# Surrogate-model predictions for materials that may not exist (not calculations)

ML-DFT-r2SCAN run on Li2GeF6 (space group P1) finished: direction-averaged phonon thermal conductivity of the isotopically pure crystal at 300 K from the Boltzmann transport equation with r2SCAN = 2.4 W m-1 K-1
ML-r2SCAN+U run on MnFeSbO6 (space group P42nm), at 300 K finished: lattice thermal conductivity without isotope scattering = 24 W m-1 K-1
ML-DFT-r2SCAN run on TaBO4 (space group I41/a), calculated at 300 K finished: lattice thermal conductivity without isotope scattering = 22 W m-1 K-1
ML-r2SCAN+rVV10 run on AuTeO3 (space group P-1) finished: direction-averaged phonon thermal conductivity of the isotopically pure crystal at 300 K from the Boltzmann transport equation with r2SCAN = 3 W m-1 K-1